ML estimates for materials that may not exist

We ran ML-r2SCAN+rVV10 with HSE06 band edges on Nb₂O₅(110) with a Tl(0001) overlayer and found that its Schottky barrier height for electrons is 0.93 eV.

When Sr-terminated SrSnO₃(010) with a Cu₃Au(111) overlayer is calculated with ML-r2SCAN+rVV10 with HSE06 band edges, the Schottky barrier height for electrons is 0.77 eV.

When AlF₃(10−10) with a W(110) overlayer is calculated with ML-r2SCAN+rVV10 with HSE06 band edges, the Schottky barrier height for electrons is 3.36 eV.

When LaOBr(001) with an Os(0001) overlayer is calculated with ML-r2SCAN+rVV10 with HSE06 band edges, the Schottky barrier height for electrons is 1.73 eV.

We ran ML-r2SCAN+rVV10 with HSE06 band edges on Si-terminated La₂SiO₅(010) with a Mo(110) overlayer and found that its Schottky barrier height for electrons is 1.86 eV.

When BaO-terminated BaSnO₃(001) with a Pd(001) overlayer is calculated with ML-r2SCAN+rVV10 with HSE06 band edges, the Schottky barrier height for electrons is 0.28 eV.

When YOF(0001) with an Ag(001) overlayer is calculated with ML-r2SCAN+rVV10 with HSE06 band edges, the Schottky barrier height for electrons is 2.90 eV.

When ZnO(10−10) with a Rh(111) overlayer is calculated with ML-r2SCAN+rVV10 with HSE06 band edges, the Schottky barrier height for electrons is 0.47 eV.